Estimated by a model fitted to DFT

{"compound": "Ir(001) on an Al-terminated Nb₂AlC(0001) (211 MAX structure) substrate", "method": "surrogate r2SCAN+rVV10", "remark": "this method has passed no lab check, and failed one on pairs that react", "work of separation [J/m²]": 5.9}
{"compound": "FePt(001) with a RuO₂(101) overlayer", "method": "surrogate r2SCAN+rVV10", "work of separation [J/m²]": 3.6}
{"compound": "monoclinic MoO₂(10-1) with a Pt(100) overlayer", "method": "surrogate r2SCAN+rVV10", "work of separation [J/m²]": 2}
{"compound": "BaSnO₃(110) with a GaO₂H(100) overlayer", "method": "surrogate r2SCAN+rVV10", "work of separation [J/m²]": 1.2}
{"compound": "Ag(111) with a TbHg(111) overlayer", "method": "surrogate r2SCAN+rVV10", "work of separation [J/m²]": 1.9}
{"compound": "NbSe₂(0001) with a SrMg(100) overlayer", "method": "surrogate r2SCAN+rVV10", "work of separation [J/m²]": 2.1}
{"compound": "Immm Nb3B4(001) on Ibam Ba2ZnAs2(010)", "method": "surrogate r2SCAN+rVV10", "remark": "this method failed a lab check: work of separation", "work of separation [J/m²]": 1.9}
{"compound": "RuAl(110) on a KTaO₃(110) (cubic perovskite structure) substrate", "method": "surrogate r2SCAN+rVV10", "remark": "this method failed a lab check: a work of adhesion's change between two substrates", "work of separation [J/m²]": 1}